Estimated by a model fitted to DFT

Compound  Method  Remark  Result
tetragonal Hf3Si2(110)/cubic SrTl(110) junction  surrogate r2SCAN+rVV10  -  work of separation (WoS) 2.35 J/m2
cubic CdS(100)/orthorhombic BaZnF4(010) junction  surrogate r2SCAN+rVV10  -  work of separation (WoS) 0.49 J/m2
trigonal Pr2O2S(0001)/trigonal MgI2(0001) junction  surrogate r2SCAN+rVV10  -  work of separation (WoS) 0.34 J/m2
pyrite-type PdAs2(110)/cubic YZn(110) junction  surrogate r2SCAN+rVV10  -  work of separation (WoS) 2.88 J/m2
La(111)–baddeleyite-type ZrO2(001) interface  surrogate r2SCAN+rVV10  this method failed a lab check: a work of adhesion's change between two substrates  interfacial cleavage energy 1.87 J/m2
I41md NbP(001) on P21/c Pt5Se4(001)  surrogate r2SCAN+rVV10  -  work of separation (WoS) 3.01 J/m2
tetragonal V3B2(201)/cubic Cu3TaSe4(110) junction  surrogate r2SCAN+rVV10  this method failed a lab check: work of separation  work of separation (WoS) 2.06 J/m2
cubic Sr3SnO(110)/fcc Cu(110) junction  surrogate r2SCAN+rVV10  -  work of separation (WoS) 1.39 J/m2
P6/mmm ZrB2(10-11) on Fm-3m HfC(100)  surrogate r2SCAN+rVV10  -  work of separation (WoS) 2.62 J/m2
hexagonal ScAl3C3(10-10)/tetragonal ZrO2(101) junction  surrogate r2SCAN+rVV10  -  work of separation (WoS) 1.11 J/m2
cubic YMg(100)/413 MAX phase AlTi4N3(0001) junction  surrogate r2SCAN+rVV10  -  work of separation (WoS) 2.94 J/m2
α-Al(100)/cubic CdSe(100) junction  surrogate r2SCAN+rVV10  this method failed a lab check: work of separation  work of separation (WoS) 0.72 J/m2
α-Pt2Si(101)/hexagonal Zr5Ge3(0001) junction  surrogate r2SCAN+rVV10  -  work of separation (WoS) 3.39 J/m2
bcc Nb(100)/hexagonal Nb3Se4(10-10) junction  surrogate r2SCAN+rVV10  -  work of separation (WoS) 2.36 J/m2
CsCl-type NdZn(111)/fcc Pt(100) junction  surrogate r2SCAN+rVV10  -  work of separation (WoS) 4.71 J/m2
P4/nmm ThOSe(001) on Fdd2 PdF4(100)  surrogate r2SCAN+rVV10  -  work of separation (WoS) 1.52 J/m2